# Output of a DFT surrogate for known or invented materials (not calculations)

Calculations on La4NpSc2CoSi2Br6 [C2/m] with ML-DFT-r2SCAN yield a G-modulus of 17.5 GPa. With ML-r²SCAN+rVV10, we obtain for PbGeSe₂ (110) [Pmc2₁, orthorhombic] (from the bulk band edges) an E_vac − E_VBM of 4.97 eV. Calculations on KFe₂AsTe₂ [P4̄m2, tetragonal] (temperature: 300) with ML-r²SCAN+rVV10 yield an isotropic average of the lattice thermal conductivity tensor at 300 K without isotopic disorder (phonon Boltzmann equation, r2SCAN meta-GGA) of 2.07 W m-1 K-1. Calculations on amorphous Si₀.₆Zn₀.₄O₁.₆ deposited on 4H-SiC with ML-r²SCAN with hybrid band edges (remark: a learned potential made the glass; this method failed a lab check) yield a conduction band offset (Si₀.₆Zn₀.₄O₁.₆ relative to 4H-SiC) of 0.98 eV. With ML-r²SCAN+rVV10, we obtain for amorphous Si10S90 (remark: a learned potential made the glass) a formation energy of -0.14 eV atom⁻¹. With ML-DFT-r2SCAN, we obtain for MnNi₆Sn [P4/mmm, tetragonal] a B_0 of 183 GPa. Calculations on amorphous Ca₀.₇Y₀.₃O₀.₉₉N₀.₁₁ deposited on GaN with ML-r²SCAN with hybrid band edges (remark: a learned potential made the glass; this method failed a lab check) yield a conduction band offset (Ca₀.₇Y₀.₃O₀.₉₉N₀.₁₁ relative to GaN) of 0.83 eV. Calculations on Hg₂PbZnSe₄ [I4̄2m, tetragonal] with ML-DFT-r2SCAN yield a G-modulus of 12.0 GPa. With ML-r²SCAN+rVV10, we obtain for RbTi₅Ir₁₀ (011̄) [P1̄, triclinic] a work function Φ of 2.83 eV. Calculations on amorphous Al₀.₉Mg₀.₁O₁.₄₅ deposited on GaN with ML-r²SCAN with hybrid band edges (remark: a learned potential made the glass; this method failed a lab check) yield a conduction band offset (Al₀.₉Mg₀.₁O₁.₄₅ relative to GaN) of 2.46 eV. With ML-r²SCAN+rVV10, we obtain for a Ni(111) coating on N-terminated ε-Fe2N-structured Ta₂N(0001) (remark: this method failed a lab check) a W_sep of 2.76 J/m². Calculations on N on O's site in SrGeO3 [C2/c] with ML-DFT-HSE06 (remark: further charges may be stable) yield an acceptor ionization energy (0/−) of 2.15 eV.